Surrogate-model predictions for known or invented materials (not calculations).

At the ML-r2SCAN+rVV10 with HSE06 band edges level, Cmcm TiSi2(010) on Fm-3m LaP(100), fit 2 (remark: this method failed a lab check) shows a hole barrier height of 0.49 eV.
At the ML-r2SCAN+rVV10 shifted to the HSE06 gap level, C12H10Li2N4O10 [#11] shows a direct absorption edge (α = 10 μm⁻¹) of 4.34 eV.